{"compound": "praseodymium rubidium selenide (PrRbSe3)", "space_group": "P2_1/m", "method": "ML-r²SCAN+rVV10", "remark": "without LO-TO splitting", "top optical phonon [cm-1]": 236}
{"compound": "Ra2AmScFe6O16", "space_group": "P-1", "method": "ML-r²SCAN", "remark": "without LO-TO splitting", "top optical phonon [cm-1]": 680}